Estimated by a model fitted to DFT

1. wurtzite GaN, first-neighbour pair formed by an extra Li atom between lattice sites and Cu substituting for Ga: estimated HSE06 defect-pair binding energy for Cu_Ga(-1) + Li_i(+1) → Cu_Ga–Li_i(0) 0.89 eV
2. B4 ZnO, Ti_Zn-Li_i pair: ML-HSE06 binding energy associated with Ti_Zn(+1) + Li_i(+1) → Ti_Zn–Li_i(+2) -0.56 eV